# Output of a DFT surrogate (not calculations)

We ran ML-DFT-r2SCAN on amorphous H33C42Si15O10 at 2.309 g/cm³ (remark: a learned potential made the glass) and found that its zero-frequency dielectric constant is 6.80.
When Na4SrNp3N8 [P21] is calculated with ML-DFT-r2SCAN, the estimated band gap E_g is 0.89 eV.
We ran ML-DFT-r2SCAN on the (010) orthorhombic Ca2RhCrO5 surface [Ima2] and found that its ionization energy is 4.62 eV.
When orthorhombic Sc2TiO5 [Amm2] is calculated with ML-DFT-r2SCAN, the rigidity modulus is 71 GPa.
We ran ML-DFT-r2SCAN on the (110) surface of Al2HfS4 [Cmmm] and found that its work function Φ is 4.33 eV.
We ran ML-DFT-r2SCAN on amorphous Ga23Hf8Te69 (remark: a learned potential made the glass) and found that its zero-frequency dielectric constant is 20.7.
We ran ML-DFT-r2SCAN on monoclinic Li3Ac2ScS6 [C2/m] and found that its m_e* is 0.71 mₑ.
We ran ML-r2SCAN+rVV10 on melt-quenched amorphous Ge38Sb30Se25Ga7 (remark: a learned potential made the glass) and found that its E_form is -0.03 eV atom⁻¹.
When triclinic C9H6FNO3S [P-1] is calculated with ML-r2SCAN+rVV10, the m_e* is 6.6 mₑ.
When AgCd2AtO6 [R3] is calculated with ML-DFT-r2SCAN, the formation energy per atom is -0.65 eV atom⁻¹.
When Ba3CaO4 [R-3] is calculated with ML-r2SCAN+U (remark: without LO-TO splitting), the highest phonon wavenumber at q = 0 (without LO–TO splitting) is 431 1/cm.
We ran ML-DFT-r2SCAN on a dilute In solute in Rh [Fm-3m] and found that its impurity solution energy relative to its pure element is -0.41 eV.
When the (10-10) hexagonal KNiBr3 surface [P63/mmc] (from the bulk band edges) is calculated with ML-r2SCAN+U+rVV10, the ionization energy is 6.02 eV.
When the AlAsSb (Sb content 18.75%)/In0.1875Al0.8125As0.8125P0.1875 heterojunction grown on GaAs(001) is calculated with ML-HSE06 + SOC (remark: this method failed a lab check), the barrier height for holes going from the first layer to the second layer is 0.32 eV.
We ran ML-DFT-r2SCAN on the (110) tetragonal Sc4TiC4 surface [I4/m] and found that its work function Φ is 2.81 eV.
We ran ML-r2SCAN+rVV10 on tetragonal Ag6MgS4 [P42/nmc] and found that its rigidity modulus is 11.9 GPa.